Surrogate-model predictions

Si2N2O (Cmc21), Ba on Si's site next to Ti on Si's site by ML-hybrid DFT (HSE06) -> E_bind (positive if bound) for Ba_Si^{-2} + Ti_Si^{-1} -> (Ba_Si-Ti_Si)^{-3} -0.86 eV
rutile SnO2 (P42/mnm), Ca on Sn's site next to Zn on Sn's site by ML-estimated hybrid DFT (HSE06) -> E_bind (positive if bound) for Ca_Sn^{-2} + Zn_Sn^{-1} -> (Ca_Sn-Zn_Sn)^{-3} -0.11 eV
zinc-blende CdTe (F-43m), Nb on Cd's site next to Nb on Cd's site by surrogate hybrid DFT (HSE06) -> E_bind (positive if bound) for Nb_Cd^{0} + Nb_Cd^{+1} -> (Nb_Cd-Nb_Cd)^{+1} 0.16 eV
C (Fd-3m, cubic), Li–Cl defect pair (Li_i–Cl_C) by ML-predicted hybrid DFT (HSE06) -> E_bind (positive if bound) for neutral defects 3.98 eV
zinc-blende GaSb, Co–In defect pair (Co_i–In_Ga) by ML-estimated hybrid DFT (HSE06) -> E_bind (positive if bound) for E_F at the VBM 0.01 eV
4H-SiC, K–Sc defect pair (K_i–Sc_Si) by surrogate hybrid DFT (HSE06) -> E_bind (positive if bound) for Sc_Si^{-1} + K_i^{+1} -> (Sc_Si-K_i)^{0} 0.81 eV
wurtzite AlN (P63mc), Ge on Al's site next to Nb on Al's site by surrogate hybrid DFT (HSE06) -> E_bind (positive if bound) for Ge_Al^{0} + Nb_Al^{0} -> (Ge_Al-Nb_Al)^{0} 1.06 eV
ordered Hf0.5Zr0.5O2 (Pc, monoclinic), Te–Mg defect pair (Te_O–Mg_Zr), an ordered alloy by ML-estimated hybrid DFT (HSE06) -> E_bind (positive if bound) for neutral defects 3.73 eV
B4 ZnO, Ni–Na defect pair (Ni_i–Na_Zn) by ML-predicted hybrid DFT (HSE06) -> E_bind (positive if bound) for neutral defects 3.16 eV
hexagonal BN, Cr–C defect pair (Cr_i–C_B) by surrogate hybrid DFT (HSE06) -> E_bind (positive if bound) for C_B^{0} + Cr_i^{0} -> (C_B-Cr_i)^{0} 1.82 eV
diamond-cubic Ge, Mn–vacancy defect pair (Mn_i–V_Ge) by surrogate hybrid DFT (HSE06) -> E_bind (positive if bound) for V_Ge^{-2} + Mn_i^{+1} -> (V_Ge-Mn_i)^{-1} 2.66 eV
sapphire (Al2O3), Nb–Ag defect pair (Nb_Al–Ag_Al) by ML-estimated hybrid DFT (HSE06) -> E_bind (positive if bound) for Ag_Al^{-2} + Nb_Al^{0} -> (Ag_Al-Nb_Al)^{-2} 0.28 eV
2H-WSe2 (P6_3/mmc, hexagonal), Mo–Cu defect pair (Mo_W–Cu_W) by ML-predicted hybrid DFT (HSE06) -> E_bind (positive if bound) for E_F at the CBM -0.15 eV
m-ZrO2, Sn–Li defect pair (Sn_Zr–Li_Zr) by estimated hybrid DFT (HSE06) -> E_bind (positive if bound) for Li_Zr^{+1} + Sn_Zr^{0} -> (Li_Zr-Sn_Zr)^{+1} 0.32 eV
rhombohedral LaAlO3 (R-3c, rhombohedral), Na–Ga defect pair (Na_Al–Ga_O) by estimated hybrid DFT (HSE06) -> E_bind (positive if bound) for Ga_O^{+5} + Na_Al^{0} -> (Ga_O-Na_Al)^{+5} 2.44 eV
zinc blende ZnS (F-43m), K at the Zn position next to a Mn interstitial defect by ML-predicted hybrid DFT (HSE06) -> E_bind (positive if bound) for neutral defects 3.37 eV